ML-r²SCAN+rVV10 gives monoclinic SbTeS3 [#11] a Young's modulus of 29 GPa.
ML-r²SCAN gives RbMn2S3 [P21/m] a Young's modulus of 34 GPa.
ML-r²SCAN predicts that Rb2Cu2SnTe4 [Fmm2] has a Young's modulus of 32 GPa.
ML-r²SCAN gives Sr6Au5 [Immm] a Young's modulus of 41 GPa.